Within ML-r2SCAN, monoclinic CsHSO₄ is found to have an arithmetic mean of the phonon frequencies of 625 cm⁻¹.
RhCoO₃ (R-3c) was studied in ML-r²SCAN+U, where its arithmetic mean of the phonon frequencies equals 397 cm⁻¹.
Within ML-r2SCAN, Sn₂La₂Y (P4/nmm) is found to have an arithmetic mean of the phonon frequencies of 100 cm⁻¹.
Within ML-r2SCAN, Ba2MgPt2 (Immm) is found to have an arithmetic mean of the phonon frequencies of 100 cm⁻¹.
Os2SbF8 (C2/m) was studied in ML-r²SCAN+rVV10, where its arithmetic mean of the phonon frequencies equals 268 cm⁻¹.
Within ML-r2SCAN, Nd₄MgSi₃O₁₃ (P6₃) is found to have an arithmetic mean of the phonon frequencies of 416 cm⁻¹.
Within ML-r²SCAN+rVV10, MgCsAs (P4/nmm) is found to have an arithmetic mean of the phonon frequencies of 140 cm⁻¹.
Within ML-r2SCAN, RbHSnOF₄ (P2₁) is found to have an arithmetic mean of the phonon frequencies of 445 cm⁻¹.
IrCaSr₂S₆ (P2₁/c) was studied in ML-r2SCAN, where its arithmetic mean of the phonon frequencies equals 193 cm⁻¹.
AgBS2 (P-1) was studied in ML-r²SCAN+rVV10, where its arithmetic mean of the phonon frequencies equals 314 cm⁻¹.
LiCl₂ (Pnna) was studied in ML-r²SCAN+rVV10, where its arithmetic mean of the phonon frequencies equals 184 cm⁻¹.
Within ML-r²SCAN+U, Ta₂FeO₆ (P-1) is found to have an arithmetic mean of the phonon frequencies of 368 cm⁻¹.